# Predictions of a model fitted to DFT (not first-principles results)

With ML-DFT-r2SCAN, we obtain for SrCa₂SnTe₄ [Fmm2] an electronic permittivity by r2SCAN of 9.2.

Calculations on NiIn₆Fe₂O₈ [Fm3̄m] with ML-DFT-r2SCAN yield an electronic permittivity by r2SCAN of 7.82.

Calculations on Tl₄TeCl₂ [Cmmm] with ML-DFT-r2SCAN yield an electronic permittivity by r2SCAN of 7.20.

With ML-DFT-HSE06, we obtain for Ag₂ScInO₄ [P3̄m1] an electronic permittivity of 4.67.

Calculations on Al₄Po₆B₆Pd₄O₃₅ [P1] with ML-r2SCAN and HSE06 yield an electronic permittivity of 5.12.

With ML-DFT-r2SCAN, we obtain for BaLi₂CaHfO₇ [Cm] an electronic permittivity by r2SCAN of 3.50.

With ML-DFT-r2SCAN, we obtain for ThTaN3 [P31c] an electronic permittivity by r2SCAN of 10.6.

With ML-DFT-r2SCAN, we obtain for Ag₂Ti₄O₉ [C2/m] an electronic permittivity by r2SCAN of 5.25.

With ML-DFT-r2SCAN, we obtain for Sr₁₄CdZnO₁₆ [P4/mmm] an electronic permittivity by r2SCAN of 3.65.

With ML-DFT-r2SCAN, we obtain for Sr₃Fe₃Ge₂TaO₁₄ [P321] an electronic permittivity of 3.87.

With ML-DFT-r2SCAN, we obtain for SbGeSe3 [P-31m] an electronic permittivity by r2SCAN of 12.3.

With ML-DFT-r2SCAN, we obtain for sodium oxide [I4̄2d] an electronic permittivity by r2SCAN of 2.85.

With ML-r2SCANh, we obtain for AlCrN3 [Cc] an electronic permittivity of 7.39.

Calculations on YScMoO₆ [P3̄1c] with ML-DFT-HSE06 yield an electronic permittivity of 4.63.

Calculations on 2H delafossite CuCoO₂ with ML-DFT-HSE06 yield an electronic permittivity of 7.02.

Calculations on Ba₂CaWN₄ [Pmn2₁] with ML-DFT-r2SCAN yield an electronic permittivity of 5.07.